Estimates for ideal, clean interfaces

With estimated r²SCAN+rVV10, we obtain for ZrH2(101)/GdTaO4(001) (remark: this method failed a lab check: work of separation) an ideal work of separation of 1.35 J m-2.